ML estimates for known or invented materials (not first-principles results):

With ML-r²SCAN, we obtain for TiMoAl2 [Immm] a L* (CIELAB colour) of 78.1.
Calculations on potassium zinc fluoride [Pm-3m] (at a temperature of 300 K) with ML-r²SCAN+U yield a percentage share of four-phonon interactions in the scattering of heat-conducting phonons of 22.2.
Calculations on Sn3Te2Se [P3m1] with ML-r²SCAN+rVV10 and r²SCAN yield a C13 of 29 GPa.
With ML-r²SCAN+rVV10, we obtain for the Sn(100)/CeO2(110) (fluorite type) interface (remark: this method failed a lab check) a min(W_sep, 2γ_metal) of 1.09 J m-2.
With ML-r²SCAN, we obtain for NaSrSnNbO6 [P21] (at 300 K) a phonon thermal diffusivity of 1.20 mm²/s.
Calculations on InSn4S5 [I4/m] with ML-r²SCAN yield an E_ZPE of 22.8 meV per atom.
With ML-HSE06+SOC, we obtain for the interface of Si1−xGex (x = 0.875) with Si1−xGex (x = 0.25) on a (001) Ge substrate an estimated bandgap of Si0.75Ge0.25 of 0.543 eV.
Calculations on TaV2Ir [P4_2/mmc] with ML-r²SCAN yield an imaginary part of the interband dielectric function at 1.5 eV of 48.4.
With ML-r²SCAN, we obtain for DyCrS3 [Pnma] a vibrational free energy F_vib at T = 100 K of 38.1 meV per atom.
With ML-HSE06, we obtain for MgPtF6 [P-1] a linear birefringence of 0.039.
Calculations on a Cmcm BaPdS2(110)/R-3m Ba3V2O8(0001) junction with ML-r²SCAN+rVV10 yield a minimum interfacial distance of 2.74 Å.
Calculations on TiCoIr6 [C2/m] with ML-r²SCAN yield a lowest Drude plasma frequency of 3.12 eV.
Calculations on MgNb2O4 [Pbcm] with ML-r²SCAN shifted to the HSE06 gap yield a long-wavelength refractive-index anisotropy of 0.79.
Calculations on the NiAl(110)/In2O3(01−12) (corundum structure) interface with ML-r²SCAN+rVV10 yield an interfacial distance of 1.68 Å.
Calculations on the interface of AlAs1−xSbx (x = 0.5) with InxAl1−xAs (x = 0.875) on a (001) InP substrate with ML-HSE06+SOC yield an estimated bandgap of In0.875Al0.125As of 0.616 eV.
With ML-r²SCAN, we obtain for FeTaMoGa [P4mm] a calculated density of 11.3 g/cm^3.